Te₂AsPSe (P1) / ML-r2SCAN / effective mass of holes: 0.63 m_e
Zr₃TiO₈ (Aem2) / ML-PBEsol / shear modulus μ: 69 GPa
CoSn₂/Si(111) stack / ML-r²SCAN with HSE06 band edges (remark: this method failed a lab check) / electron Schottky barrier: 0.60 eV
glassy SiBC (atomic ratio Si:B:C = 35:23:42, ρ = 2.629 g/cm³) / ML-r2SCAN (remark: a learned potential made the glass) / static relative permittivity: 13.4
Ca₃Ga₂Sb₄ (C2/c) / ML-r²SCAN+rVV10 / electron effective mass m*: 0.41 m_e
Ba2Ag8S7 (Pmn21), S on Ag's site / ML-r²SCAN with HSE06 band edges (remark: further charges may be stable) / acceptor ionization energy (0/-1): 0.49 eV
Li₂CdP₁₆ (P4̄3m) / ML-r2SCAN / εs: 11.2
Ag₃VTe₃S (R3m), N_S, at the chemical potential limit most favorable to the defect / ML-r²SCAN+rVV10 with HSE06 band edges (remark: further charges may be stable) / E_form (EF at midgap): 2.23 eV
Er₄OsF₄ (C2/c) / ML-r2SCAN / shear modulus μ: 40.7 GPa
MgPd₃Pt₂ (I4₁/amd) / ML-r2SCAN / shear modulus μ: 64 GPa
glassy Ga–As–S (14 at.% Ga, 6 at.% As and 80 at.% S) / ML-r²SCAN+D3 (remark: a learned potential made the glass) / predicted Eg excluding tail states: 1.72 eV
LaNi₂Ag₆Ge₃ (R3) / ML-PBEsol / predicted band gap: 0.00 eV
LaGeTe (P4/nmm), (001) surface plane / ML-r²SCAN+rVV10 / specific surface energy: 0.34 J/m²
CsNaBr2 (R-3m) / ML-r²SCAN+rVV10 / electron effective mass m*: 0.35 m_e
glassy Si-Ta-O-N (cation ratio Si:Ta = 73:27, N/(N+O) = 0.14) / an ML model of a learned potential / density ρ: 3.71 g/cm³
TeO₃(011̄2) on top of Ag₂MoO₄(110) / ML-r²SCAN+rVV10 (remark: this method failed a lab check) / interface separation energy: 1.51 J/m²